crystalline TaVC2 on amorphous Al2O3 / ML-r2SCAN (remark: a learned potential made the glass; this method failed a lab check) / EWF 4.12 eV
hexagonal MgTe (space group P6₃/mmc), Li_Mg / ML-DD-RSH-CAM (remark: further charges may be stable) / acceptor ionization energy (1-/0) 0.01 eV
ZnF2 (space group I41/amd), Zn migration by the interstitial mechanism, charge: 2, path: the easiest / ML-r2SCAN on a learned potential's paths / migration barrier 0.40 eV
monoclinic WNi₂RhPt (space group P2₁/m) / ML-r2SCAN / shear modulus 104 GPa
InAsP (81.25% P)–InP heterointerface, (001) orientation, at the in-plane lattice constant of In₀.₈₇₅Ga₀.₁₂₅P / ML-HSE06+SOC (remark: this method failed a lab check) / conduction-band edge of InP above that of InAs₀.₁₈₇₅P₀.₈₁₂₅ 0.09 eV
orthorhombic Ba₃ZrIn₂₇Ru₆Rh (space group Pmmm) / ML-r2SCAN / predicted band gap 0.00 eV
tetragonal PbSnS₂ (space group P4/mmm), single Pb ↔ Sn site swap, charge: 0 / ML-r2SCAN+rVV10 / site-exchange energy for two neighboring atoms -0.17 eV
orthorhombic Mn₂CrPt₁₅S₁₂ (space group Cmcm) / ML-r2SCAN / formation energy -0.52 eV/atom